Approximate values from a learned model for real and hypothetical materials (not first-principles results).

Compound  Functional  Remark  Conduction band step from Zn0.1875Cd0.8125Se to In0.375Al0.625As [eV]
interface of ZnCdSe (18.75% Zn) with InAlAs (37.5% In) on GaSb(001)  ML-HSE06 + SOC  this method failed a lab check  0.50